{"formula": "Ta₅Sb₄ on a silicon(001) substrate", "xc": "ML-r2SCAN with HSE06 band edges", "remark": "this method failed a lab check", "Schottky barrier Φn [eV]": 0.5}
{"formula": "cobalt distannide on an O-terminated diamond(111) substrate", "xc": "ML-r2SCAN with HSE06 band edges", "remark": "this method failed a lab check", "Schottky barrier Φn [eV]": 4.1}